Output of a DFT surrogate for materials that may not exist (not calculations):

Task: estimate the ML-HSE06 result for tetragonal FrLiZnPo₂ [I-4m2, No. 119].
Answer: predicted band gap 1.3 eV

Q: What does ML-HSE06 give for RbBa2Ni2F11 [I4/mmm]?
A: The predicted band gap is 3.2 eV.

Q: What does ML-HSE06 give for monoclinic Li₄ZnGe₂S₇ [Cc, No. 9]?
A: The predicted band gap is 3.7 eV.

Task: estimate the ML-HSE06 result for monoclinic CaPt₃O₆ [C2/m, No. 12].
Answer: predicted band gap 2.0 eV

Task: estimate the ML-G0W0 with spin-orbit coupling result for trigonal CaMgInSiSb [P3m1, No. 156].
Answer: predicted band gap 0.6 eV

Task: estimate the ML-HSE06 result for ZnBeTe2 [P-4m2].
Answer: predicted band gap 2.5 eV

Q: What does ML-GW (G0W0@r²SCAN) give for tetragonal Cs₄Sb₈Sn [I4mm, No. 107]?
A: The predicted band gap is 1.8 eV.

Task: estimate the ML-HSE06 result for CuTl2As [R3m].
Answer: predicted band gap 0.0 eV

Q: What does ML-HSE06 give for triclinic Li₂MnO₂F [P-1, No. 2]?
A: The predicted band gap is 3.5 eV.

Task: estimate the ML-GW (G0W0@HSE06) result for monoclinic Cs₂CdSiO₄ [Pc, No. 7].
Answer: predicted band gap 5.9 eV

Task: estimate the ML-HSE06 result for monoclinic Fr₃InCl₇ [Cm, No. 8].
Answer: predicted band gap 1.5 eV

Task: estimate the ML-HSE06 result for orthorhombic Rb₃Co₂Cu₆At₆Cl₁₀ [Immm, No. 71].
Answer: predicted band gap 0.2 eV

Q: What does ML-HSE06 give for orthorhombic Cs₄AuCl₃ [Cmmm, No. 65]?
A: The predicted band gap is 4.2 eV.

Task: estimate the ML-HSE06 result for Fr6Se2S [Pnma].
Answer: predicted band gap 2.1 eV

Q: What does ML-DD-RSH-CAM with spin-orbit coupling give for monoclinic ordered CuAlTe₀.₅S₁.₅ [P2/c, No. 13]?
A: The predicted band gap is 2.7 eV.

Q: What does ML-HSE06 give for tetragonal Fr₅NaO₂Te [P4/mmm, No. 123]?
A: The predicted band gap is 1.4 eV.